These notes report only estimates from a machine-learned model of what the named methods would give, not calculations or measurements. Some random noise has been added.

Within the estimated r2SCAN approximation, the relaxed work of separation (impurity left on the energetically preferred surface) for Cd(0001) bonded to B-ended aluminium diboride-type AlB2(0001) with 1.1e15 atoms/cm² of N in between (remark: not checked against measurements) takes the value about 0.4 J/m2.
Estimated r2SCAN puts the work of adhesion (energy per area to part the interface into relaxed surfaces, leaving the impurity where the energy is lower) for an interface holding an amount of Mg equivalent to 0.20 ML between Cd(0001) and FeSi-type RhSi(001) (remark: not checked against measurements) at 1.39 J/m².
The estimated r2SCAN+rVV10 prediction for the relaxed interfacial work of separation of the Cu(001)/Ta3N5(110) (pseudobrookite structure) boundary decorated with F at 2/3 monolayer coverage (remark: this method failed its lab check) is about 1.4 J/m².
[estimated r2SCAN+rVV10] The interfacial work of separation for Pb(001) bonded to MnP-type NiSi(111) with 1.4e15 atoms/cm² of Ti in between (remark: this method has passed no lab check, and failed one on pairs that react) is 2.6 J/m2.
The short answer is that the estimated r2SCAN+rVV10 work of adhesion (energy per area to part the interface into relaxed surfaces, leaving the impurity where the energy is lower) for Mg(0001) on ζ-Fe2N-type Mo2C(111) with Cl at an areal density of 11.2 nm^-2 trapped beneath the film (remark: this method has passed no lab check, and failed one on pairs that react) is 0.8 J/m2.
With estimated r2SCAN, the relaxed separation work for Ta(110) on baddeleyite-type HfO2(001) with an amount of B equivalent to 2/3 ML between them (remark: not checked against measurements) is 1.46 J/m2.
Checked the estimated r2SCAN relaxed film-substrate work of separation for an overlayer of Li(110) on Nb-ended NbB2(0001) (aluminium diboride structure) with 1.2e15 atoms/cm² of B at the buried interface (remark: not checked against measurements) and got about 2.6 J/m².
Evaluating the relaxed separation work for Al(001) deposited over 6.1 atoms/nm² of Ti on corundum-type Al2O3(0001) (remark: not checked against measurements) with estimated r2SCAN gives 1.9 J/m².
The work of separation for Sb(0001) on fluorite-type SrF2(111) with H at a dose of 1.3e15 cm^-2 between them (remark: this method failed a lab check: a work of adhesion's change between two substrates), according to estimated r2SCAN+rVV10, is 0.3 J/m2.
The estimated r2SCAN+rVV10 functional places the relaxed work of separation (impurity left on the energetically preferred surface) for an interface holding B at a coverage of 0.56 ML between Ag(111) and Hf-ended HfB2(0001) (aluminium diboride structure) (remark: this method has passed no lab check, and failed one on pairs that react) at 2.78 J/m².
Using estimated r2SCAN+rVV10, we find that the work of separation (relaxed, with the impurity staying on whichever surface gives the lower energy) for Pt(001) bonded to lithium niobate-type LiTaO3(10-10) with 1.1e15 Mg atoms per square centimetre in between (remark: this method failed a lab check: a work of adhesion's change between two substrates) is 1.5 J/m².
What does estimated r2SCAN give for the relaxed work of adhesion of Zr(0001) on Sc2O3(110) (bixbyite structure) with an amount of S equivalent to 1/3 ML trapped beneath the film (remark: not checked against measurements)? 1.70 J/m2.
